These calculated values have been blurred a little, so none is exact.

Checked the approximate r2SCAN+rVV10 with HSE06 band edges valence band step from SnSe2 to CdI2 for SnSe2 on CdI2 (remark: this method failed a lab check: barrier for holes) and got about -0.13 eV.
We consider ZrSe2/PtS2 bilayer (remark: this method failed a lab check: barrier for holes), for which the approximate r2SCAN+rVV10 with HSE06 band edges valence band step from ZrSe2 to PtS2 is -1.3 eV.
Result for HfSeS/HfSSe bilayer (remark: this method failed a lab check: barrier for holes), approximate r2SCAN+rVV10 with HSE06 band edges level, valence band step from HfSeS to HfSSe: about 0.53 eV.
In the approximate r2SCAN+rVV10 with HSE06 band edges description of Ca(OH)2/MoS2 bilayer (remark: this method failed a lab check: barrier for holes), the valence band step from Ca(OH)2 to MoS2 is 0.07 eV.
Note that the approximate r2SCAN+rVV10 with HSE06 band edges valence band step from PbI2 to BiBrTe for PbI2 on BiBrTe (remark: this method failed a lab check: barrier for holes) is 0.50 eV.
Approximate r2SCAN+rVV10 with HSE06 band edges valence band step from phosphorene to PbFI for phosphorene/PbFI bilayer (remark: this method failed a lab check: barrier for holes): about -2.08 eV.
Approximate r2SCAN+rVV10 with HSE06 band edges puts the valence band step from Mo0.25W0.75Te2 to GaSe for Mo0.25W0.75Te2 on GaSe (remark: this method failed a lab check: barrier for holes) at -1.47 eV.
For a system consisting of ZrNCl/GeSe bilayer (remark: unreliable, as it has next to no gap; this method failed a lab check: barrier for holes), the approximate r2SCAN+rVV10 with HSE06 band edges valence band step from ZrNCl to GeSe is 2.5 eV.
System: BiOCl/ZrNBr bilayer (remark: this method failed a lab check: barrier for holes); functional: approximate r2SCAN+rVV10 with HSE06 band edges; valence band step from BiOCl to ZrNBr: about 1.81 eV.
The entry for WTeSe on MoSe2 (remark: this method failed a lab check: barrier for holes) records the approximate r2SCAN+rVV10 with HSE06 band edges valence band step from WTeSe to MoSe2 as 0.09 eV.
Estimated valence band step from SnS2 to HfS2 for SnS2/HfS2 bilayer (remark: this method failed a lab check: barrier for holes) (approximate r2SCAN+rVV10 with HSE06 band edges): about 0.58 eV.
In the case of BiOCl on WSSe (remark: this method failed a lab check: barrier for holes), the valence band step from BiOCl to WSSe from approximate r2SCAN+rVV10 with HSE06 band edges is 3.5 eV.
What does approximate r2SCAN+rVV10 with HSE06 band edges give for the valence band step from MgI2 to WSe2 of MgI2/WSe2 bilayer (remark: this method failed a lab check: barrier for holes)? about 1.22 eV.
The short answer is that the approximate r2SCAN+rVV10 with HSE06 band edges valence band step from InSe to WTeS for InSe/WTeS bilayer (remark: this method failed a lab check: barrier for holes) is about 0.24 eV.
